# Predictions of a model fitted to DFT

* elemental bismuth-II, isolated Ti solute atom: ML-r2SCAN+rVV10 dissolution energy from the elemental solute 0.8 eV
* BaCrN<sub>2</sub> (space group #122): ML-r²SCAN electrical resistivity at 300 K 94 μΩ cm
* amorphous Ge11Te55Se34: ML-r²SCAN (remark: a learned potential made the glass) static k value 22
* RhSbS (space group #14), Ge<sub>S</sub>: ML-HSE (remark: further charges may be stable) (1+/0) defect level above the top of the valence band 0.2 eV
* LuHfTaN<sub>4</sub> (space group #62), (001) facet: ML-r²SCAN IP 5.1 eV
* Ba<sub>3</sub>Mo<sub>2</sub>O<sub>9</sub> (space group #167): ML-r2SCAN+rVV10 m<sub>e</sub>* 5 m0
* KPuCuBr<sub>3</sub>Cl<sub>3</sub> (space group #15): ML-r2SCAN+rVV10 and HSE06 optical dielectric constant 3.8
* CdHgSi2As4 (space group I-4m2): ML-HSEsol (remark: without LO-TO splitting) highest optical phonon frequency at Γ 408 cm^-1
* GdSi contact to diamond(110): ML-r2SCAN with HSE06 band edges (remark: this method failed a lab check; 4f levels left out) E<sub>c</sub> − E<sub>F</sub> at the interface 4.2 eV
* Ba0.5Sr0.5Zr0.75Ti0.25O3/K0.5Na0.5NbO3 on K0.5Ag0.5Ta0.75Sb0.25O3(001): an ML model of a dielectric-dependent hybrid + SOC (remark: this method failed a lab check) valence band offset (Ba<sub>0.5</sub>Sr<sub>0.5</sub>Zr<sub>0.75</sub>Ti<sub>0.25</sub>O<sub>3</sub> relative to K<sub>0.5</sub>Na<sub>0.5</sub>NbO<sub>3</sub>) -0.3 eV
* Al<sub>2</sub>Ti<sub>5</sub>N<sub>6</sub> (space group #166): ML-GGA-PBEsol modulus of rigidity 154 GPa
* K<sub>2</sub>Zr<sub>18</sub>TaZn<sub>3</sub>Cl<sub>42</sub> (space group #55): ML-r²SCAN modulus of rigidity 15 GPa